Machine-learning estimates, not calculations

| Crystal | Space group | Case | Functional | Remark | Result |
|---|---|---|---|---|---|
| β-gallium sesquioxide | - | nearest-neighbor Clᵢ–Niᵢ pair | ML-estimated HSE06 | shallow levels aren't counted | (2+/1+) defect level below the bottom of the conduction band 1.86 eV |
| h-BN | P63/mmc | Cd on B's site next to interstitial Cr | estimated HSE06 | shallow levels aren't counted | (1+/0) defect level below the bottom of the conduction band 2.4 eV |